All results below come from a machine-learned surrogate that estimates what the named method would give; none is a calculation or measurement. Some random noise has been added.

The table lists the ML-estimated r²SCAN segregation energy (energy change on moving the dopant from inside the semiconductor to its most stable interface site) for an interface between Rh2Ge and SiGe(001) containing Zn substituting for Si (remark: an idealized interface) as -1.2 eV.
ML-estimated r²SCAN | O at an interstitial site at the junction of Nb4N5 and Si(001) (remark: an idealized interface) | interfacial dopant segregation energy | -0.5 eV
The ML-estimated r²SCAN dopant segregation energy (best interface site relative to the semiconductor interior, negative if the interface is preferred) for substitutional Be at the Si(001) face beneath a layer of Li (remark: an idealized interface) is -2.06 eV.
At the ML-estimated r²SCAN level, the minimum segregation energy (interface minus semiconductor interior, at the most favourable site) for an extra S atom between lattice sites at the TiGe2 (C54)/SiGe(001) interface (remark: an idealized interface) is about -3.2 eV.
Within the ML-estimated r²SCAN approximation, the bulk-to-interface segregation energy for OsB2 on Ge(001) with one Li atom in an interstitial position at the interface (remark: an idealized interface) takes the value -1.08 eV.
Modelling N on the Ge sublattice at the Ge(110) face beneath a layer of Rh (fcc) (remark: an idealized interface) with ML-estimated r²SCAN, one finds that the interface segregation energy (referenced to the dopant inside the semiconductor, negative if the best interface site attracts it) is -1.62 eV.
For a single Cr interstitial at the boundary between Ge(001) and a film of Ag3Sn (remark: an idealized interface), the ML-estimated r²SCAN interface segregation energy (referenced to the dopant inside the semiconductor, negative if the best interface site attracts it) is -1.40 eV.
Density functional theory with ML-estimated r²SCAN puts the segregation energy (final minus initial energy as the dopant leaves the semiconductor interior for the best interface site) for an extra Zr atom between lattice sites at the interface that SiGe(110) forms with Tl (hcp) (remark: an idealized interface) at -1.8 eV.
At the ML-estimated r²SCAN level, the interfacial segregation energy (energy at the preferred interface site, taking the semiconductor interior as zero) for the Co_i defect in the interfacial region of Cr/Ge(111) (remark: an idealized interface) is -2.34 eV.
Evaluating the dopant segregation energy (positive if the dopant prefers the semiconductor interior to every interface site) for the Mo3Ga/Si(001) heterointerface hosting a single Ga atom replacing Si (remark: an idealized interface) with ML-estimated r²SCAN gives about -1.2 eV.
When a substitutional Se atom where WC meets Si(001) (remark: an idealized interface) is treated with ML-estimated r²SCAN, the energy of segregation (dopant at the optimal interface site minus dopant in the semiconductor) is -1.4 eV.
Modelling N substituting for Ge located at the Ge(110)/Nb3Ge (A15) boundary (remark: an idealized interface) with ML-estimated r²SCAN, one finds that the segregation energy (negative when the best interface site is more stable than a site inside the semiconductor) is about -3.8 eV.
We consider an interface between Gd (hcp) and Si(001) containing a single As atom replacing Si (remark: an idealized interface), for which the ML-estimated r²SCAN interface segregation energy is about -2.7 eV.
ML-estimated r²SCAN puts the segregation energy (negative when the best interface site is more stable than a site inside the semiconductor) for a single Bi atom replacing Si sitting between the TiB film and the Si(001) surface (remark: an idealized interface) at about -1.2 eV.
